# Predictions of a model fitted to DFT for known or invented materials

ML-r2SCAN+rVV10 predicts that NbBi5 (space group No. 15) has a shear sound velocity of 1.199 km s⁻¹.